Surrogate-model predictions

SiC (F-43m), Co migration by the interstitial mechanism, 3C, charge 0; ML-estimated r²SCAN; migration barrier 1.77 eV
Ga2O3 (C2/m), W migration by the interstitial mechanism, β-phase, charge +2; ML-HSE06; migration barrier 1.26 eV
zinc-blende GaSb, V_Ga-mediated Zr_Ga diffusion, neutral charge state; surrogate r²SCAN; migration barrier 1.88 eV
Si (Fd-3m), Mn migration by the interstitial mechanism, diamond-cubic, charge +2; ML-r²SCAN; migration barrier 0.84 eV